* junction between GaAs0.0625Sb0.9375 and In0.9375Al0.0625P (substrate: GaSb(001)): ML-HSE06 with spin–orbit coupling (remark: this method failed a lab check) hole barrier from the first layer into the second 0.79 eV
* junction between In0.125Ga0.875Sb and Al0.3125Ga0.6875As0.5Sb0.5 (substrate: GaAs0.0625Sb0.9375(001)): ML-HSE06 with spin–orbit coupling (remark: this method failed a lab check) hole barrier from the first layer into the second 0.34 eV